ML estimates (not simulated directly):

At the ML-DFT (r2SCAN) level, InCdGd3S7 (space group P63, #173) (remark: without LO-TO splitting) shows a highest zone-center phonon of 354 cm-1.
At the ML-DFT (r2SCAN) level, Al3Nb4Y2C3 (space group P-4m2, #115) shows a formation energy of -0.55 eV/atom.